{"compound": "orthorhombic AlIn₃SiAg₂S₉", "space_group": "Ccc2, #37", "system": "at 300 K", "method": "ML-DFT (r2SCAN)", "isotope-pure lattice thermal conductivity (LTC) [W m⁻¹ K⁻¹]": 1.09}
{"compound": "tetragonal Bi₂Sn₂S₄BrCl", "space_group": "I4̄2m, #121", "method": "ML-r2SCAN+rVV10", "electron effective mass [m0]": 0.30}
{"compound": "Ag alloyed with Zn (T = 800 K)", "method": "ML-DFT (r2SCAN)", "free energy of grain boundary segregation [eV]": -0.14}
{"compound": "tetragonal BeCuSe₂", "space_group": "I4̄2d, #122", "method": "ML-DFT (r2SCAN)", "modulus of elasticity in shear [GPa]": 19.5}
{"compound": "LaAl0.75Sc0.25O3/Ba0.5Sr0.5Hf0.25Ti0.75O3 on Sr0.5Pb0.5Ti0.75Ge0.25O3(001)", "method": "an ML model of a dielectric-dependent hybrid+SOC", "remark": "this method failed a lab check", "VBM of the first layer relative to the second layer [eV]": -0.03}
{"compound": "trigonal CaSr₂O₃", "space_group": "P3̄m1, #164", "method": "ML-DFT (r2SCAN)", "hole mass [m0]": 1.71}
{"compound": "rhombohedral FrKCl₂O₈", "space_group": "R3̄m, #166", "method": "ML-DFT (r2SCAN)", "static k value": 5.26}
{"compound": "In₀.₅Al₀.₁₂₅Ga₀.₃₇₅P–InAlAs (93.75% In) heterointerface, (001) orientation, at the in-plane lattice constant of GaAs₀.₈₇₅Sb₀.₁₂₅", "method": "ML-HSE06+SOC", "remark": "this method failed a lab check", "CBM of the second layer relative to the first layer [eV]": -0.76}
{"compound": "Tm2Sb", "space_group": "R-3m", "method": "ML-DFT (r2SCAN)", "modulus of elasticity in shear [GPa]": 32.0}
{"compound": "melt-quenched amorphous PbO–GeO₂ (62 mol% PbO, 38 mol% GeO₂)", "method": "ML-r2SCAN+rVV10", "remark": "a learned potential made the glass", "ΔEf [eV atom⁻¹]": -1.53}
{"compound": "orthorhombic PbLi₂TeO₆", "space_group": "Pnn2, #34", "method": "ML-DFT (r2SCAN)", "ΔEf [eV atom⁻¹]": -1.46}
{"compound": "melt-quenched amorphous Si₁₁S₈₉ (at.%)", "method": "ML-r2SCAN+D3", "remark": "a learned potential made the glass", "formation energy E_f [eV atom⁻¹]": -0.17}
{"compound": "CaO2", "space_group": "C2/c", "system": "neutral O vacancy, O-rich", "method": "ML-r2SCAN+rVV10", "formation enthalpy [eV]": 1.00}
{"compound": "tetragonal Be₁₂Co", "space_group": "I4/mmm, #139", "method": "ML-DFT (r2SCAN)", "Drude plasma energy ħΩ_p [eV]": 4.05}
{"compound": "amorphous In64Hf23As13 oxide", "method": "ML-DFT (r2SCAN)", "remark": "a learned potential made the glass", "total dielectric constant (electronic + ionic)": 16.1}
{"compound": "Ti3V12Fe3Mo2Pt12", "space_group": "P4/mmm", "method": "ML-DFT (r2SCAN)", "estimated electronic band gap [eV]": 0.00}